Machine-learning estimates, not calculations

When the Pd2Ge(11-21)/gold(111) interface is calculated with ML-predicted r2SCAN+rVV10, the ideal work of separation is 2.38 J m-2.
When the BaAg5(0001)/trigonal germanium dioxide (10-10) interface is calculated with ML-predicted r2SCAN+rVV10 (remark: this method failed a lab check: work of separation), the ideal work of separation is 2.64 J m-2.
We ran ML-predicted r2SCAN+rVV10 on Cmcm Hf3AlN(010) on R-3 CaSnO3(10-14) (remark: this method failed a lab check: work of separation) and found that its ideal work of separation is 3.34 J m-2.
When Im-3m W(110) on Pm-3m KMgF3(100) is calculated with ML-predicted r2SCAN+rVV10 (remark: this method failed a lab check: work of separation), the ideal work of separation is 0.49 J m-2.
When the palladium(111)/Sr-terminated strontium hafnate (101) interface is calculated with ML-predicted r2SCAN+rVV10 (remark: this method failed a lab check: a work of adhesion's change between two substrates), the ideal work of separation is 1.16 J m-2.
When the gallium arsenide (111)B/cadmium chloride (0001) interface is calculated with ML-predicted r2SCAN+rVV10, the ideal work of separation is 0.22 J m-2.
When Sr(111) on VN(110) (rock salt structure) is calculated with ML-predicted r2SCAN+rVV10 (remark: this method has passed no lab check, and failed one on pairs that react), the ideal work of separation is 2.29 J m-2.
When the titanium aluminide (110)/CaMg2Sb2(0001) interface is calculated with ML-predicted r2SCAN+rVV10 (remark: this method failed a lab check: work of separation), the ideal work of separation is 1.36 J m-2.
When the VRh3(100)/Pd4Se(001) interface is calculated with ML-predicted r2SCAN+rVV10, the ideal work of separation is 4.83 J m-2.
We ran ML-predicted r2SCAN+rVV10 on the titanium nitride (100)/diniobium carbide (100) interface and found that its ideal work of separation is 3.02 J m-2.
When the zinc(0001)/AgScSe2(0001) interface is calculated with ML-predicted r2SCAN+rVV10 (remark: this method failed a lab check: work of separation), the ideal work of separation is 1.27 J m-2.
We ran ML-predicted r2SCAN+rVV10 on the RbHoSe2(0001)/silica(101) [P41212] interface and found that its ideal work of separation is 0.53 J m-2.
We ran ML-predicted r2SCAN+rVV10 on P6/mmm YSi2(10-10) on P-3m1 La2O3(0001) (remark: this method failed a lab check: work of separation) and found that its ideal work of separation is 0.92 J m-2.
We ran ML-predicted r2SCAN+rVV10 on the hafnium triselenide (001)/bismuth oxychloride (001) interface and found that its ideal work of separation is 0.22 J m-2.
We ran ML-predicted r2SCAN+rVV10 on the molybdenum trioxide (100)/lithium telluride (110) interface and found that its ideal work of separation is 0.51 J m-2.
We ran ML-predicted r2SCAN+rVV10 on the trititanium aluminide (20-21)/barium orthovanadate (01-15) interface (remark: this method failed a lab check: work of separation) and found that its ideal work of separation is 2.11 J m-2.
We ran ML-predicted r2SCAN+rVV10 on the YZn(111)/Co2MnSn(111) interface and found that its ideal work of separation is 3.72 J m-2.
We ran ML-predicted r2SCAN+rVV10 on the ruthenium dioxide (101)/Ba3SnO(100) interface and found that its ideal work of separation is 2.23 J m-2.
When the zinc(0001)/tantalum carbide (110) interface is calculated with ML-predicted r2SCAN+rVV10 (remark: this method has passed no lab check, and failed one on pairs that react), the ideal work of separation is 2.82 J m-2.
We ran ML-predicted r2SCAN+rVV10 on the erbium antimonide (100)/Ti3AlC(100) interface and found that its ideal work of separation is 2.97 J m-2.
We ran ML-predicted r2SCAN+rVV10 on the praseodymium oxytelluride (103)/KErTe2(10-11) interface and found that its ideal work of separation is 0.69 J m-2.
When the chromium germanium telluride (0001)/barium fluoride (111) interface is calculated with ML-predicted r2SCAN+rVV10, the ideal work of separation is 0.25 J m-2.
When P63/mmc PtSb(10-10) on Pm-3m HfIr3(100) is calculated with ML-predicted r2SCAN+rVV10, the ideal work of separation is 3 J m-2.
When Pnma ZrPtGe(101) on I-42d MgGeP2(110) is calculated with ML-predicted r2SCAN+rVV10 (remark: this method failed a lab check: work of separation), the ideal work of separation is 2.2 J m-2.
When the SrCaGe(101)/silver gallium sulfide (110) interface is calculated with ML-predicted r2SCAN+rVV10, the ideal work of separation is 1.47 J m-2.
We ran ML-predicted r2SCAN+rVV10 on the SrGa4(112)/iridium triarsenide (100) interface (remark: this method failed a lab check: work of separation) and found that its ideal work of separation is 1.45 J m-2.
When P63/mmc V2GaC(0001) on P41212 SiO2(001) is calculated with ML-predicted r2SCAN+rVV10 (remark: this method failed a lab check: work of separation), the ideal work of separation is 2.88 J m-2.
We ran ML-predicted r2SCAN+rVV10 on the molybdenum trioxide (100)/BaMg2P2(0001) interface and found that its ideal work of separation is 1.05 J m-2.
When Fd-3m LaNi2(110) on C2/m TaSb2(001) is calculated with ML-predicted r2SCAN+rVV10, the ideal work of separation is 2.92 J m-2.
We ran ML-predicted r2SCAN+rVV10 on the scandium diboride (0001)/titanium trialuminide (001) interface and found that its ideal work of separation is 5.71 J m-2.
When the PtGeSe(010)/tellurium(10-10) interface is calculated with ML-predicted r2SCAN+rVV10, the ideal work of separation is 0.4 J m-2.
We ran ML-predicted r2SCAN+rVV10 on the gallium(III) selenide (010)/Si3Ge(112) [diamond structure (110)] interface and found that its ideal work of separation is 1.7 J m-2.